Machine-learning estimates for real and hypothetical materials (not first-principles results)

monoclinic C₁₀H₉IBr₂O₄ in #4 was studied in ML-r2SCAN+rVV10, where its m_e* equals 7 m_e. orthorhombic Li1 Nb1 O4 Rb2 in #36 was studied in ML-HSE06, where its electronic dielectric constant equals 2.6. Within ML-r2SCAN with hybrid band edges, a film of amorphous Be₀.₇Sr₀.₃O on 4H-SiC (remark: a learned potential made the glass; this method failed a lab check) is found to have an electron barrier height of 0.8 eV. Within ML-r2SCAN, a pair of C_O and O_C antisite defects in orthorhombic C1 O3 Sr1 in #62 (charge: 0) is found to have a formation energy of a close antisite pair of 10.0 eV. hexagonal Cd3 Cr8 Ni1 S16 in #186 was studied in ML-r2SCAN, where its E_form equals -1.0 eV per atom. OsCu/amorphous Al₂O₃ was studied in ML-r2SCAN (remark: a learned potential made the glass), where its work of adhesion W_ad for rigid separation equals 1.3 J/m². a monoclinic Cu2 In2 Nb1 Y15(321̄) slab in #12 was studied in ML-RPBE, where its H adsorption energy (RPBE) equals -1.0 eV. monoclinic Mo1 Se4 Zn1 in #14 was studied in ML-r2SCAN, where its ε(0) equals 12.